Surrogate-model predictions

Pnma ThSe2(001) on P63/mmc BN(0001)
functional: ML-estimated r²SCAN+rVV10
ideal work of separation: 0.3 J m-2

ScPdSb (110) (F4̄3m) grown on CdTe (110) (F4̄3m)
functional: ML-estimated r²SCAN+rVV10
ideal work of separation: 1.49 J m-2

P63/mmc PdTe(10-10) on Pnma PtGe(011)
functional: ML-estimated r²SCAN+rVV10
ideal work of separation: 1.55 J m-2

LaAsTe (101) (Pnma) grown on CsF (100) (Fm3̄m)
functional: ML-estimated r²SCAN+rVV10
ideal work of separation: 0.61 J m-2

Zr (0001) (P6₃/mmc) grown on RbGeI₃ (100) (Pm3̄m)
functional: ML-estimated r²SCAN+rVV10
remark: this method failed a lab check: work of separation
ideal work of separation: 1.61 J m-2

Ta₂Si (112) (I4/mcm) grown on Al₄C₃ (0001) (R3̄m)
functional: ML-estimated r²SCAN+rVV10
remark: this method failed a lab check: work of separation
ideal work of separation: 2.27 J m-2

Yb (111) (Fm3̄m) grown on Bi₄Se₃ (0001) (R3̄m)
functional: ML-estimated r²SCAN+rVV10
ideal work of separation: 1.36 J m-2

I41/amd MoB(001) on Fm-3m Pd(110)
functional: ML-estimated r²SCAN+rVV10
ideal work of separation: 4.2 J m-2

Nb (110) (Im3̄m) grown on MgAg (100) (Pm3̄m)
functional: ML-estimated r²SCAN+rVV10
ideal work of separation: 2.63 J m-2

P4/mmm TaRu(101) on Fd-3m ZrMo2(110)
functional: ML-estimated r²SCAN+rVV10
ideal work of separation: 4.88 J m-2

ZrO₂ (100) (Pca2₁) grown on ThSiO₄ (110) (I4₁/amd)
functional: ML-estimated r²SCAN+rVV10
ideal work of separation: 1.76 J m-2

LaSF (001) (P4/nmm) grown on ScAlN₂ (110) (Pmc2₁) [wurtzite (10-10)]
functional: ML-estimated r²SCAN+rVV10
ideal work of separation: 1.01 J m-2

I-42d MgGeAs2(110) on P4/nmm LaSF(001)
functional: ML-estimated r²SCAN+rVV10
ideal work of separation: 0.66 J m-2

Ta₂Se (001) (P4/nmm) grown on Ge (111) (Fd3̄m)
functional: ML-estimated r²SCAN+rVV10
remark: this method failed a lab check: work of separation
ideal work of separation: 0.64 J m-2

Fm-3m TbTe(100) on P-62m SrAs(10-10)
functional: ML-estimated r²SCAN+rVV10
remark: this method failed a lab check: work of separation
ideal work of separation: 0.9 J m-2

Fm-3m Co(110) on Pm-3n Cr3Si(110)
functional: ML-estimated r²SCAN+rVV10
ideal work of separation: 6.02 J m-2